Estimates, from a fitted model

Columns: ML-estimated Debye temperature [K]; ML-estimated bulk modulus [GPa]
Zn2Sn | 250 57
C<sub>3</sub>LiY<sub>2</sub> | 438 98
In<sub>2</sub>P<sub>3</sub> | 280 63
CCr<sub>2</sub>SnY | 345 116
PtTeYb | 189 91
Au<sub>3</sub>B<sub>2</sub>La | 237 133
EuIn<sub>3</sub> | 180 48.1
Al<sub>2</sub>Be<sub>3</sub>Ge<sub>6</sub>O<sub>18</sub> | 602 154
Br<sub>2</sub>CDySi | 203 30.4
Ag<sub>4</sub>Rh<sub>6.3</sub>Co<sub>0.7</sub>As<sub>6</sub> | 265 140
Al<sub>0.01</sub>In<sub>0.99</sub>GaBi<sub>2</sub> (#122) | 160 44.9
LaRu<sub>4</sub>Si<sub>12</sub> | 553 168
Ca<sub>2</sub>PtSi<sub>3</sub> | 369 76
C<sub>6</sub>Na | 584 104
BLi<sub>2</sub>Ni<sub>3</sub> | 392 114
EuMnOP | 291 73
InIr<sub>2</sub>Lu | 252 184
Zr2Ti | 285 92
Ru<sub>6</sub>Sn<sub>6</sub>Y | 329 149
Pt<sub>0.2</sub>Mg<sub>0.8</sub>Pd<sub>1.25</sub>Sb | 219 100
Fe<sub>3.77</sub>Co<sub>0.23</sub> | 453 159
O<sub>14</sub>P<sub>2</sub>TeTl<sub>2</sub>W<sub>2</sub> (#60) | 260 49.7
LaFe<sub>0.94</sub>Be<sub>0.06</sub>PO | 363 99
ScPtAs | 288 146